Predictions of a model fitted to DFT:

Calculations on the a-SiO₂/a-HfO₂ interface with Be–U oxide interlayer (cation ratio 50:50) with ML-DFT (r2SCAN) (remark: a learned potential made the glass; this method failed a lab check; the HfO2 is largely crystalline) yield a threshold-voltage change (ΔVTH) of -0.057 V.